crystal  symmetry  case  theory  remark  midgap formation energy [eV]
rhombohedral SrHfN2  R-3m, No. 166  V_N defect, under the most favorable growth conditions for the defect  ML-r²SCAN with HSE06 band edges  further charges may be stable  -0.71